These calculated values have been blurred a little, so none is exact

- monoclinic hafnium dioxide, Nb–vacancy complex (Nb_{Hf}–Va_{O}): approximate HSE06 binding energy Eb (positive means attraction) for Nb_{Hf}^{+} + Va_{O}^{2+} → (Nb_{Hf}-Va_{O})^{3+} -0.31 eV